Surrogate-model predictions for materials that may not exist (not simulated directly)

Cu₄Au₂Ga [P6₃/mmc, No. 194]
functional: ML-r2SCAN, quasi-harmonic to first order
αV/3 at 300 K (r2SCAN): 17.7 10⁻⁶/K

BaAu2Zn2S6 [P-1]
functional: ML-r2SCAN+rVV10
hole mass: 1.05 m0

CsKNi(CN)4 [C2/c]
functional: ML-r2SCANh
estimated band-gap energy: 4.20 eV

Rb₂Fe₄SiAs₃ [Amm2, No. 38], (113) surface
functional: an ML model of the study of adsorption in HSE06 (starting from r2SCAN's structures)
adsorption energy E_ads of CO calculated with the HSE06 hybrid functional: -1.30 eV

Fe₂₃CuNb₄O₃₂ [Cm, No. 8]
functional: ML-r²SCAN
formation energy per atom: -1.66 eV atom⁻¹

PGaAl₂I₆ [C2/c, No. 15]
functional: ML-HSE
estimated band-gap energy: 2.99 eV

BaTiFeO₅ [C2/c, No. 15]
functional: ML-HSE
estimated band-gap energy: 1.51 eV

CdCl₂ [I4̄2d, No. 122]
functional: ML-r2SCAN+rVV10
formation energy per atom: -1.32 eV atom⁻¹

Sb [R3̄m, No. 166], single cobalt impurity atom
functional: ML-r2SCAN+rVV10
solution energy relative to the elemental solute: 1.56 eV

CaMn(PaO4)2 [I-4m2]
functional: ML-r2SCAN+U
shear modulus: 75 GPa

SrSc₂O₄ [Fd3̄m, No. 227], (100) surface
functional: ML-GGA-PBEsol
E_surf: 0.93 J/m²

Cs₄NiHgBiF₁₂ [P1̄, No. 2], (111) surface
functional: ML-r²SCAN
VBM depth below vacuum: 5.71 eV

MgZnO (12.5% Mg)/CdZnO (25% Cd) heterojunction (substrate: ZnO(101̄0))
functional: ML-HSE06+SOC
remark: this method failed a lab check
CBM of Cd₀.₂₅Zn₀.₇₅O relative to Mg₀.₁₂₅Zn₀.₈₇₅O: -0.67 eV

K₂Mg₇Ge₇Te₂As₁₅ [I222, No. 23]
functional: ML-r2SCAN+rVV10
formation energy per atom: -0.37 eV atom⁻¹

Cd4OS3 [Pmn21], Bi on S's site
functional: an ML model of the study of a defect (r2SCAN, against HSE06's band edges)
remark: further charges may be stable
E_form (mid-gap Fermi level, growth conditions favoring the defect): 1.57 eV

CuAlRh₁₂O₂₆ [C2/m, No. 12]
functional: ML-r2SCAN+U
estimated band-gap energy: 0.00 eV

Be6ZnC2N2 [R-3m], interstitial Be
functional: ML-HSE
remark: further charges may be stable
charge-state transition level (+1/0) referenced to the VBM: 2.12 eV

a-P₀.₈Sc₀.₂O₂.₃ gate dielectric on 4H-SiC
functional: ML-r2SCAN with hybrid band edges
remark: a learned potential made the glass; this method failed a lab check
conduction band offset (CBO, P₀.₈Sc₀.₂O₂.₃ minus 4H-SiC): 4.20 eV

non-crystalline (SiO₂)₀.₈₂₈(Al₂O₃)₀.₀₇₅(GeO₂)₀.₀₉₇
functional: ML-r2SCAN+rVV10
remark: a learned potential made the glass
E_form: -2.86 eV atom⁻¹

non-crystalline La₀.₆Si₀.₂₂Al₀.₁₈O₁.₁₇₁N₀.₂₉₃
functional: ML-HSE
remark: a learned potential made the glass
estimated band gap (tail states included): 4.09 eV

rhombohedral InSe (0001)/orthorhombic KAs (001) heterointerface
functional: ML-r2SCAN+rVV10 with HSE06 band edges
VBM of InSe relative to KAs: -1.29 eV

hexagonal BaAl₂O₄ (0001) covered by cubic PdCu₃ (111)
functional: ML-r2SCAN+rVV10 with HSE06 band edges
remark: this method failed a lab check
Ec − EF at the interface: 2.37 eV

P63/mmc Cd(10-10) on R-3c Al2O3(0001)
functional: ML-r2SCAN+rVV10
remark: this method failed a lab check
work of separation: 0.95 J/m²

Mg₃GeO [Pnma, No. 62], (001) surface
functional: ML-r2SCAN+rVV10
E_surf: 1.15 J/m²